Machine-learning estimates, not calculations

formula; space group; case; method; remark; result
m-zirconia; -; C-Cl pair (C_O–Cl_i); ML-predicted hybrid DFT (HSE06); -; binding energy of the complex for (C_O–Cl_i)^- from C_O^- + Cl_i^0 (energy cost of separating the pair) 1.33 eV
zircon-type hafnium silicate; -; N-Sr pair (NO–SrHf); ML-estimated hybrid DFT (HSE06); -; binding energy of the complex for (N_O–Sr_Hf)^- from N_O^+ + Sr_Hf^2- (energy cost of separating the pair) 1.36 eV
HfO2; P21/c; Cr migration by the interstitial mechanism, monoclinic, charge +2; ML-predicted DFT (r2SCAN); -; migration barrier 2.91 eV
h-boron nitride; P63/mmc; F-vacancy pair (FN–VB); ML-predicted hybrid DFT (HSE06); -; binding energy of the complex for (F_N–Va_B)^2- from F_N^0 + Va_B^2- (energy cost of separating the pair) 4.92 eV
alpha-quartz silica; P3221; B-K pair (BSi–KSi); ML-hybrid DFT (HSE06); -; binding energy of the complex for neutral defects (energy cost of separating the pair) 2.71 eV
germanium dioxide; P42/mnm; diffusion of O-site S via O vacancies, rutile, charge state 0; ML-predicted hybrid DFT (HSE06); -; migration barrier 3.92 eV
diamond-cubic germanium; Fd-3m; C-Te pair (CGe–TeGe); ML-predicted hybrid DFT (HSE06); shallow levels aren't counted; (2+/+) level's depth below the conduction band minimum 0.38 eV
wurtzite gallium nitride; P63mc; O-Be pair (O_N–Be_i); ML-predicted hybrid DFT (HSE06); -; binding energy of the complex for (O_N–Be_i)^3+ from O_N^+ + Be_i^2+ (energy cost of separating the pair) -1.23 eV
diamond cubic silicon; -; F-Se pair (FSi–SeSi); surrogate hybrid DFT (HSE06); -; binding energy of the complex for (F_Si–Se_Si)^0 from F_Si^0 + Se_Si^0 (energy cost of separating the pair) 2.7 eV
4H-SiC; P63mc; Ga on C's site next to interstitial Na; surrogate hybrid DFT (HSE06); shallow levels aren't counted; (2+/+) level relative to the valence band maximum 0.21 eV
monoclinic gallium oxide; -; vacancy-Cu pair (Va_Ga–Cu_i); estimated hybrid DFT (HSE06); -; binding energy of the complex for (Va_Ga–Cu_i)^- from Va_Ga^2- + Cu_i^+ (energy cost of separating the pair) 3.78 eV
theta-alumina; C2/m; W-Li pair (W_Al–Li_i); ML-predicted hybrid DFT (HSE06); shallow levels aren't counted; (0/-) level's depth below the conduction band minimum 0.88 eV